amorphous CoMoP (atomic ratio Co:Mo:P = 66:8:26) was studied in ML-DFT (r2SCAN) (remark: a learned potential made the glass; the modulus is about 15% above a fully relaxed glass's), where its elastic modulus equals 176 GPa.